Rough figures, taken from calculations and perturbed at random

approximate HSE06 predicts that the Al_Hf-N_O complex in HfO2 (space group Pca21) has a binding energy (Fermi level at the conduction band's bottom) of -0.09 eV. approximate HSE06 predicts that a single Mg atom replacing Si as a nearest neighbour of the F_i defect in α-quartz SiO2 (remark: Mg_Si–F_i(+2) can rearrange into a lower defect; the host may rearrange around Mg_Si–F_i(+2); Mg_Si–F_i can rearrange into a lower defect; the host may rearrange around Mg_Si(+1); a lower state of Mg_Si(+1) may be missing; F_i(+1) can rearrange into a lower defect; F_i can rearrange into a lower defect) has a binding energy of the +2 complex of 1.19 eV.